Output of a DFT surrogate for real and hypothetical materials (not simulated directly).

At the ML-r2SCAN+rVV10 level, LaOCl(001) with a Tl(0001) overlayer (remark: this method failed a lab check) shows a work of separation of 0.29 J m⁻². At the ML-r2SCAN+rVV10 level, Ca-terminated CaSnO3(010) with a Sc(0001) overlayer (remark: this method failed a lab check) shows a work of separation of 2.22 J m⁻². According to ML-r2SCAN+rVV10, V-terminated V2AlC(0001) with an Au(001) overlayer (remark: this method failed a lab check) has a work of separation of 4.33 J m⁻². At the ML-r2SCAN+rVV10 level, Ti(0001) on YVO4(100) (zircon structure) (remark: this method failed a lab check) shows a work of separation of 2.57 J m⁻². According to ML-r2SCAN+rVV10, SrVO3(110) with a Pb(001) overlayer (remark: this method failed a lab check) has a work of separation of 0.48 J m⁻². According to ML-r2SCAN+rVV10, Bi(0001) on VB(111) (CrB structure) (remark: this method failed a lab check) has a work of separation of 1.24 J m⁻². According to ML-r2SCAN+rVV10, Ti2N(111) with a Cd(0001) overlayer (remark: this method failed a lab check) has a work of separation of 1.70 J m⁻². At the ML-r2SCAN+rVV10 level, corundum-type In2O3(01−12) with a NiAl(110) overlayer (remark: this method failed a lab check) shows a work of separation of 1.99 J m⁻². At the ML-r2SCAN+rVV10 level, CuAu(101) on SrMoO4(112) (scheelite structure) (remark: this method failed a lab check) shows a work of separation of 0.62 J m⁻². According to ML-r2SCAN+rVV10, HfC(110) with a Sc(0001) overlayer (remark: this method failed a lab check) has a work of separation of 4.79 J m⁻². According to ML-r2SCAN+rVV10, TaN-terminated Ta2N(−12−11) with a Pd(111) overlayer (remark: this method failed a lab check) has a work of separation of 4.59 J m⁻². At the ML-r2SCAN+rVV10 level, MoO2(010) with a Cd(0001) overlayer (remark: this method failed a lab check) shows a work of separation of 0.62 J m⁻².